Compound	Symmetry	Theory	Remark	Estimated lowest direct bandgap [eV]
AcTaO4	I41/a	ML-HSE	-	6.52
Ca₂GeBr₂Cl₄	Fdd2	ML-r2SCAN+rVV10	-	3.84
Zn₃Rb₂Br₈	C2/m	ML-r2SCAN+rVV10	-	4.01
C₁₄H₁₇BrO₂N₂S	P-1	ML-r2SCAN+rVV10	-	3.41
Cs4WO5	P4212	ML-r²SCAN	-	3.34
Sn₆GeF₁₆	C2/c	ML-r2SCAN+rVV10	-	4.08
Na2BaV2(PO4)4	C2/m	ML-r2SCAN+U	-	1.42
TiTl₂O₂F	C2/m	ML-r2SCAN+U	-	1.28
C32H24Cl2Cr2N4O6	P-1	ML-HSE	-	2.91
FeLaOS₂	C2/m	ML-r²SCAN	-	0.69
BaPtSmBr₇	Pbcm	ML-r2SCAN+rVV10	4f levels left out	1.62
HfAg₂Se₂Te	Cmc2₁	ML-HSE	-	1.83
Al₄SiGeSe₂	Amm2	ML-HSE	-	1.74
NaZnS2	Pnnm	ML-HSE	-	2.84
Bi₂Pb₅S₈	P-3m1	ML-HSE	-	1.01
BiAgCaBr₆	C2	ML-r²SCAN	-	2.92
RhV₄SrBa₂O₁₆	Cmc2₁	ML-r²SCAN	-	0.74
LuRhB₂O₆	P2/c	ML-r²SCAN	-	2.00
Al₂GaInI₈	P-3m1	ML-r2SCAN+rVV10	-	2.71
Rb2Pa7Bi7SeCl46	Ama2	ML-r2SCAN+U+rVV10	-	0.88
La4GaAs5	I-4	ML-HSEsol	-	0.70
TaSbAs₂O₁₀	P2₁/m	ML-HSE	-	4.25
MoCa₃N₄	P-1	ML-r²SCAN	-	2.41
TlMgSbBr6	P312	ML-r2SCAN+rVV10	-	2.92
BiLuS₃	P2₁/m	ML-r2SCAN+rVV10	-	2.04
Bi₂Ga₃InCs₃Sb₃	Ibam	ML-r2SCAN+rVV10	-	0.60
ordered KBr₀.₄Cl₀.₆	C2/m	ML-r2SCAN+rVV10	-	5.22
V₇NbIn₂₄O₅₆	Fmm2	ML-PBE0	-	3.91
AlGaAuF₇	Cc	ML-HSE	-	3.44
LiAl7O2P6	P-3m1	ML-HSE	-	2.14
MoCr₂O₅	I4₁/a	ML-r2SCANh	-	1.63
Pu₃Pb₄O₁₀	I4/mmm	ML-r²SCAN	-	0.52